| Formula | Symmetry | Case | Method | Result |
|---|---|---|---|---|
| InGaO3(0001) [P63/mmc]/Bi2S3(100) [Pnma] junction | - | - | ML-r2SCAN+rVV10 | interface dipole 0.17 eV |
| B4NbPb4PtRu10 | P-3m1 | - | ML-r2SCAN meta-GGA | states at the Fermi level 0.569 per eV per atom |
| Al7Zn7Ir16 | P3221 | - | ML-r2SCAN meta-GGA | states at the Fermi level 0.374 per eV per atom |
| C8H10N4OS2 | P21 | - | ML-r2SCAN+rVV10 shifted to the HSE06 gap | predicted onset above band gap 0.051 eV |
| AgHC4O4F2 | Pbcm | - | ML-r2SCAN+rVV10 | Debye temperature 244 K |
| IrLa2P4Pd | Amm2 | - | ML-r2SCAN meta-GGA | lowest plasma frequency 1.87 eV |
| Cu2MnO3 | Pmmn | at 300 K | ML-r2SCAN+U | lattice thermal diffusivity 4.1 mm²/s |
| Al4IrNaNi2 | R-3m | - | ML-r2SCAN meta-GGA | resistivity times mean free path along worst axis 48.3 ×10⁻¹⁶ Ω m² |
| O5TaV | Pnma | - | ML-r2SCAN meta-GGA | hole mass (along c) 4.3 m_e |
| In2Na2S6Sn | Fdd2 | - | ML-r2SCAN meta-GGA | electron mass (along c) 0.36 m_e |
| Sr3ZrTi2O9 | Pmm2 | - | ML-r2SCAN meta-GGA | vibrational free energy (298 K) 25 meV/atom |
| InNaPd3S7Sr | Cmcm | - | ML-r2SCAN meta-GGA | resistivity times mean free path along best axis 56.3 ×10⁻¹⁶ Ω m² |
| As2BaNi8P4 | Immm | - | ML-r2SCAN+rVV10 | Young's modulus 132 GPa |
| La2PdRu3Sn4 | P-4m2 | - | ML-r2SCAN meta-GGA | permittivity at 633 nm (ε1) -0.1 |
| NiPd6Ta | P4/mmm | - | ML-r2SCAN meta-GGA | reflectance (450 nm) 61.8 % |
| NaCuPS4 | I-4 | at 300 K | ML-r2SCAN meta-GGA | lattice thermal conductivity 0.75 W/(m K) |
| AuO8RbS2 | C2/m | - | ML-r2SCAN meta-GGA | mean phonon frequency 474 cm-1 |
| Ca2In4PdRh3 | P-4m2 | - | ML-r2SCAN meta-GGA | rms Fermi velocity 5.43 ×10⁵ m/s |
| (0 1 0) Mg2O4Zr surface | Pbam | - | ML-r2SCAN meta-GGA | tensile surface stress averaged over directions -0.44 N/m |
| Cd7CaPd2O12 | P-4m2 | - | ML-r2SCAN meta-GGA | highest longitudinal phonon frequency at gamma 590 cm-1 |
| CoNiS4Sn | P4122 | - | ML-r2SCAN+rVV10 | least unscreened plasma energy over polarisations 1.23 eV |
| Bi3Ge3LaO12 | Pc | - | ML-r2SCAN meta-GGA | universal anisotropy index 0.46 |
| Ba2CaGe4Zn3 | P-4m2 | - | ML-r2SCAN meta-GGA | sunlight absorbed by an opaque piece 47.6 % |
| SnSr4Zn3 | R-3m | - | ML-r2SCAN meta-GGA | volume 30.7 Å³ per atom |